This document contains no calculations or measurements, only machine-learned estimates of what each named method would give. Some random noise has been added.

The segregation energy obtained with surrogate DFT-r2SCAN for a single manganese interstitial at the buried interface of C49-TiSi2-covered Ge(111) (remark: an idealized interface) is -2.8 eV.
The surrogate DFT-r2SCAN number for the dopant segregation energy of Hf2Au on Si(110) with silver at an interstitial site at the interface (remark: an idealized interface) is about -2.6 eV.
Applied to the N_Si substitutional defect at the boundary between Si(100) and a film of a-Hf2La2O7 (remark: an idealized interface; a learned potential made the glass), surrogate DFT-r2SCAN gives the interface segregation energy as -1.8 eV.
Q: What is the surrogate DFT-r2SCAN segregation energy (minimum dopant energy over interface sites minus its energy within the semiconductor) for the Zn_Si substitutional defect sitting between the Sn film and the Si(100) surface (remark: an idealized interface)? A: -1.8 eV.
With the surrogate DFT-r2SCAN functional, the interface segregation energy (referenced to the dopant inside the semiconductor, negative if the best interface site attracts it) for one tin atom in place of a host Si atom located at the Si(110)/ErSi boundary (remark: an idealized interface) works out to -0.1 eV.
In the surrogate DFT-r2SCAN description of the ScSi/Ge(100) interface with an interstitial zirconium atom (remark: an idealized interface), the energy of segregation (dopant at the optimal interface site minus dopant in the semiconductor) is about -2.6 eV.
With exchange and correlation described by surrogate DFT-r2SCAN, the interfacial segregation energy (energy at the preferred interface site, taking the semiconductor interior as zero) for an extra sodium atom between lattice sites at the interface of SiGe(110) with an overlayer of Ga (remark: an idealized interface) is -1.9 eV.
In the case of phosphorus occupying one Si site at the interface that Si(100) forms with a-HfSiO4 (remark: an idealized interface; a learned potential made the glass), the best-site segregation energy from surrogate DFT-r2SCAN is -0.75 eV.
The surrogate DFT-r2SCAN prediction for the segregation energy (best interface site versus semiconductor bulk, negative values favour pile-up) of sodium at an interstitial site at the junction of Zn and Si(100) (remark: an idealized interface) is about -1.9 eV.
The surrogate DFT-r2SCAN value of the segregation energy per atom (most stable interface position minus a position inside the semiconductor) for the niobium interstitial at the interface of Si(110) with an overlayer of BaGe6 (remark: an idealized interface) is about -1.3 eV.
With surrogate DFT-r2SCAN, the interface segregation energy (lowest-energy interface site minus semiconductor bulk site) for the sodium interstitial at the buried interface of Pt (fcc)-covered Ge(110) (remark: an idealized interface) is -1.4 eV.
The surrogate DFT-r2SCAN functional places the minimum segregation energy (interface minus semiconductor interior, at the most favourable site) for substitutional tellurium on the Si site placed at the NbB (relaxed from COD 1511254)-on-Si(111) interface (remark: an idealized interface) at -1.70 eV.
If you need the segregation energy (negative when the best interface site is more stable than a site inside the semiconductor) for an interface between Pt2Ge (Fe2P type) and Si(100) containing one sulfur atom in an interstitial position (remark: an idealized interface), surrogate DFT-r2SCAN gives -2.31 eV.
We consider a substitutional boron atom at an interface site in the Pt3Si/Ge(100) stack (remark: an idealized interface), for which the surrogate DFT-r2SCAN segregation energy (energy change on moving the dopant from inside the semiconductor to its most stable interface site) is about 0.1 eV.
